Learned estimates of DFT results for materials that may not exist:

We ran ML-r2SCAN on Y4CuSiGe2Rh2 (Pm, #6) and found that its elastic constant (C13) is 69 GPa. When CaYMg2Al2 (P-3m1, #164) is calculated with ML-r2SCAN, the transverse sound speed is 3.70 km/s. When Zr2NaAu4Zn (P4/mmm) is calculated with ML-r2SCAN, the interband ε2 (1.5 eV) is 15.0. When CaCoGa2Al4 (P4/mmm) is calculated with ML-r2SCAN, the reflectance (450 nm) is 53.3 %. When TiCo2Rh (P4/mmm, #123) is calculated with ML-r2SCAN, the Poisson ratio is 0.318. When Ca2Y4ZrMo4Pt2O26 (P-1, #2) is calculated with ML-r2SCAN, the reflectance below the gap is 0.130. We ran ML-r2SCAN on Ca3Ir2Au (R-3m, #166) and found that its elastic constant (C33) is 134 GPa. When YAlAu14O24 (Imm2, #44) is calculated with ML-r2SCAN, the density is 10.1 g/cm³. We ran ML-r²SCAN+SOC on CsTl2AlF6 (R-3m, #166) and found that its conduction spin splitting is 0.0 meV. We ran ML-r²SCAN+U on Sn8O21 (P-3m1) and found that its bulk over shear modulus is 2.47. We ran ML-r2SCAN on BaPd3Si5 (P63mc) and found that its elastic constant (C13) is 78 GPa. We ran ML-r²SCAN shifted to the HSE06 gap on Eu7H12Cl2 (P-6, #174) and found that its direct absorption at 589 nm is 0.1 per μm. When NbS(PS4) (Pna2_1, #33) is calculated with ML-r2SCAN, the strongest infrared line's intensity is 593 km/mol. When Fe6Sn4Ge8O3 (P312, #149) is calculated with ML-r²SCAN+rVV10 and r²SCAN, the elastic constant (C13) is 47 GPa. When the (10-10) facet of Ga5C3N (P6_3mc, #186) is calculated with ML-r2SCAN, the filled surface states above valence top is 0.181 eV. When ordered RaTe0.5Se0.5 (R-3m, #166) is calculated with ML-r²SCAN+rVV10, the distance to the next conduction band is 2.26 eV.